Wherever a method is named below, the value is a machine-learned estimate of what it would give, not a calculation or measurement. Some random noise has been added.

We report the ML-predicted r²SCAN separation energy per unit area (after relaxation, impurity kept on the side that minimizes the energy) for an overlayer of CuZn(110) on rock salt-type TaN(001) with 1/3 ML of hydrogen at the buried interface (remark: not checked against measurements) as 1.08 J/m2.
For the BeCV complex in Ge, we find the ML-predicted HSE total binding energy (neutral cluster relative to all its separate neutral parts, positive if bound) to be 0.90 eV.
For the (Vac_La + In_Al) complex in rhombohedral perovskite LAO, the ML-predicted HSE complex binding energy (neutral defects, > 0 is attractive) is 0.3 eV.
Note on the WSi2/Si(100) interface with a single tellurium atom replacing Si (remark: an idealized interface): segregation energy (energy change on moving the dopant from inside the semiconductor to its most stable interface site) with ML-predicted r²SCAN is -1.83 eV.
For reference, the ML-predicted HSE binding energy (positive if they attract) (between neutral defects) for an As_Ge-W_i pair in zinc-blende SiGe (ordered alloy structure) is 0.5 eV.
In the case of Au on Ge's site next to B on Si's site in zinc-blende SiGe (F-43m, an ordered alloy), the pairing energy for neutral defects (positive = bound) from ML-predicted HSE is 0.48 eV.
The ML-predicted r²SCAN functional places the segregation energy (dopant energy at the best interface site minus that inside the semiconductor) for the Zr_i defect at the interface of Ge(110) with an overlayer of Mo3Si (A15) (remark: an idealized interface) at -3.33 eV.
Turning to one zirconium atom in an interstitial position at the interface that SiGe(110) forms with Pt2Si (remark: an idealized interface), the ML-predicted r²SCAN segregation energy (minimum dopant energy over interface sites minus its energy within the semiconductor) amounts to about -2.3 eV.
When arsenic on the Ge sublattice in the interfacial region of Cu (fcc)/Ge(110) (remark: an idealized interface) is treated with ML-predicted r²SCAN, the segregation energy (negative when the best interface site is more stable than a site inside the semiconductor) is -0.8 eV.
We report the ML-predicted HSE total vacancy-dopant binding energy for a complex of one vacancy and one Al and one Sb on adjoining lattice sites in Si (remark: all defects neutral) as 3.2 eV.
The ML-predicted HSE prediction for the association energy (neutral defects, positive means attraction) of Vac_As–B_Al in zinc-blende aluminum arsenide is 0.9 eV.
Modelling the AlBe2V complex in diamond cubic Si (Fd-3m) with ML-predicted HSE, one finds that the total binding energy (fully separated minus clustered, neutral charge states throughout) is 4.3 eV.
ML-predicted HSE predicts the Eb for neutral pair from neutral constituents (energy cost of separating the pair) for As_Se–O_Se in zinc-blende ZnSe (No. 216) to be 0.23 eV.
The ML-predicted r²SCAN data give the segregation energy (minimum dopant energy over interface sites minus its energy within the semiconductor) for the LaGe (relaxed from COD 7222537)/Si(110) heterointerface hosting substitutional antimony on the Si site (remark: an idealized interface) as -1.6 eV.
With the ML-predicted HSE functional, the pair binding strength (energy by which the neutral pair lies below its separate neutral constituents) for substitutional chromium on the W site and chlorine substituting for S in adjacent positions in the WS2 monolayer lattice works out to 1.5 eV.
This section concerns gold at an interstitial site at the boundary between Si(110) and a film of NbB2 (AlB2 type) (remark: an idealized interface), whose interface segregation energy in ML-predicted r²SCAN is -2.9 eV.
